Compound, Theory, Specific interface energy γi [J/m^2]
YAg on ZnS(001), ML-r2SCAN meta-GGA, -2.05
AlGaN2(0001)/YZn12 interface, ML-r2SCAN meta-GGA, 1.24
"Si(100)/Mo8P5 interface, with segregated Sn", ML-r2SCAN meta-GGA, 1.26
"Si(111)/Ti3Ir interface, with segregated Te", ML-r2SCAN meta-GGA, 0.17
CdSe(0001)/HfC interface, ML-r2SCAN meta-GGA, 0.01
6H-SiC(000-1)/Ni2In interface, ML-r2SCAN meta-GGA, 0.71
AlGaN2(10-10)/Gd3Si5 interface, ML-r2SCAN meta-GGA, 0.59
ZnS(001)/CuGa2 interface, ML-r2SCAN meta-GGA, 0.63
YTe on ZnO(0001), ML-r2SCAN meta-GGA, -2.86
CdSe(10-10)/Ni2P interface, ML-r2SCAN meta-GGA, 0.97
ZnO(0001)/Co2P interface, ML-r2SCAN meta-GGA, 1.62
GaN(0001)/TiRe interface, ML-r2SCAN meta-GGA, 1.23
ZnO(000-1)/V interface, ML-r2SCAN meta-GGA, -2.80
InAlAs2(001)/Y5Sn3 interface, ML-r2SCAN meta-GGA, -0.85
AlGaN2(0001)/Ni3Al interface, ML-r2SCAN meta-GGA, 1.79
InAlAs2(001)/HfSi interface, ML-r2SCAN meta-GGA, 0.87
β-Ga2O3(001)/RhGe interface, ML-r2SCAN meta-GGA, 1.67
AuGa2 on InP(001), ML-r2SCAN meta-GGA, 0.55
AlN(0001)/Zr2Ga interface, ML-r2SCAN meta-GGA, 1.56
GaSb(110)/LaSi interface, ML-r2SCAN meta-GGA, -0.47
InAlP2(001)/Pt2Si interface, ML-r2SCAN meta-GGA, 0.71
ZnTe(110)/IrSi interface, ML-r2SCAN meta-GGA, 1.49
InAlAs2(110)/Rh2P interface, ML-r2SCAN meta-GGA, 0.86
NiB on β-Ga2O3(-201), ML-r2SCAN meta-GGA, 0.86
AlSb(001)/EuSi2 interface, ML-r2SCAN meta-GGA, 0.12
c-BN(110)/LaPt5 interface, ML-r2SCAN meta-GGA, 3.48
Ga2AsSb(001)/LaC2 interface, ML-r2SCAN meta-GGA, -0.44
β-Ga2O3(-201)/ScAs interface, ML-r2SCAN meta-GGA, -2.32
GaN(10-10)/Hf interface, ML-r2SCAN meta-GGA, -2.57
Fe3Si on F-terminated diamond(110), ML-r2SCAN meta-GGA, -2.07
GdB6 on InP(001), ML-r2SCAN meta-GGA, 0.44
"Si(110)/WC interface, with segregated Hf", ML-r2SCAN meta-GGA, 1.52